monoclinic Rb₂SiO₂(OH)₂·5H₂O in P2₁, No. 4 was studied in ML-r2SCAN+rVV10, where its conduction-band effective mass equals 0.49 m_e. a NbAs (001)/CaMg₂Sb₂ (0001) stack was studied in ML-r2SCAN+rVV10 (remark: this method failed a lab check), where its separation work equals 2.05 J m-2. Within ML-r2SCAN+rVV10, rhombohedral TeCs₂ in R3̄m, No. 166 is found to have an effective mass (holes) of 2.52 m_e. amorphous Si76Rb15Y9 oxide was studied in ML-DFT (r2SCAN) (remark: a learned potential made the glass), where its predicted Eg (with band tails) equals 4.48 eV. Within ML-r2SCAN+rVV10, 1L-ZrNCl contacted by Cd (0001) is found to have an unrelaxed W_sep of 0.36 J m-2. a-Te₅₉Sn₃₇Se₄ was studied in ML-r2SCAN+rVV10 (remark: a learned potential made the glass), where its mass density (ρ) equals 5.95 g/cm³. Within ML-r2SCAN+rVV10, a ZrRu (110)/BaNbO₃ (110) stack (remark: this method failed a lab check) is found to have a separation work of 2.43 J m-2. Within ML-hybrid DFT (HSE06), a Rb vacancy (V_Rb) in monoclinic RbGaTeSe in Cc, No. 9 (remark: further charges may be stable) is found to have an acceptor ionization energy (−1/0) of 0.29 eV. cubic ordered ZnGeSb₀.₂₅As₁.₇₅ (100) in F4̄3m, No. 216 was studied in ML-DFT (r2SCAN), where its energy of chlorine adsorption with the regularized-restored SCAN (r²SCAN) functional equals -1.02 eV. The (11-1) surface of Ba3Al2Te6 in C2/c (from the bulk band edges) was studied in ML-hybrid DFT (HSE06), where its ionization energy equals 4.95 eV. Cr3Nb on amorphous ZrO2 was studied in ML-DFT (r2SCAN) (remark: a learned potential made the glass; this method failed a lab check), where its effective work function equals 4.01 eV. amorphous Si63Ga21Mg9Hf7 oxide was studied in ML-DFT (r2SCAN) (remark: a learned potential made the glass), where its static relative permittivity equals 6.07. Within ML-r2SCAN+rVV10, orthorhombic In₃AsSe₃ in Pmn2₁, No. 31 is found to have an E_f of -0.56 eV/atom. Within ML-r2SCAN+rVV10, I4/mcm Hf2Si(101) on Pm-3m TlAg(100), fit 3 (remark: this method failed a lab check) is found to have a separation work of 2.21 J m-2. Within ML-DFT (r2SCAN), zircon-type GdVO₄ (101) (from the bulk band edges) is found to have an ionization energy of 5.89 eV. Within ML-r2SCAN+rVV10, an isolated Sc impurity in rhombohedral Sb in R3̄m, No. 166 is found to have a solution enthalpy referenced to the pure solute element of -0.68 eV.